According to ML-r2SCAN+rVV10, a-Ta0.66Zr0.3Ca0.04O2.29 (remark: a learned potential made the glass) has a density ρ of 6.99 g/cc.